Machine-learning estimates, not calculations

Formula & Space group & Case & Functional & Remark & Result \\
\hline
elemental silicon & - & complex of a substitutional Ag dopant and a substitutional Au dopant (Ag_Si–Au_Si) & surrogate hybrid DFT (HSE06) & shallow levels aren't counted & transition level above valence band (0/-1) 0.69 eV \\
monoclinic HfO2 & P21/c & Te on O's site next to W on Hf's site & ML-estimated hybrid DFT (HSE06) & shallow levels aren't counted & transition level above valence band (+8/+6) 0.58 eV \\
m-zirconium oxide & - & complex of a C atom occupying an O lattice site and a Cd atom occupying a Zr lattice site (C_O–Cd_Zr) & ML-predicted hybrid DFT (HSE06) & shallow levels aren't counted & transition level above valence band (0/-1) 3.57 eV \\
alpha-Al2O3 & R-3c & F on O's site next to interstitial Al & estimated hybrid DFT (HSE06) & shallow levels aren't counted & transition level above valence band (+2/0) 6.43 eV \\
monoclinic gallia & - & complex of a Li atom occupying a Ga lattice site and the O self-interstitial (Li_Ga–O_i) & ML-estimated hybrid DFT (HSE06) & shallow levels aren't counted & transition level above valence band (+1/0) 1.24 eV \\
4H-carborundum & - & complex of Cl at an interstitial site and F at an interstitial site (Cl_i–F_i) & ML-predicted hybrid DFT (HSE06) & shallow levels aren't counted & transition level above valence band (+2/0) 0.63 eV \\
gallium(III) nitride & - & complex of a Hf atom occupying a Ga lattice site and a Sn atom occupying a Ga lattice site (Hf_Ga–Sn_Ga) & ML-hybrid DFT (HSE06) & shallow levels aren't counted & transition level above valence band (+1/0) 3.17 eV \\
ordered Hf0.5Zr0.5O2 & Pc, no. 7 & complex of a N atom occupying an O lattice site and a Hf vacancy (N_O–V_Hf), alloy with ordered site occupancy & estimated hybrid DFT (HSE06) & shallow levels aren't counted & transition level above valence band (0/-1) 2.72 eV \\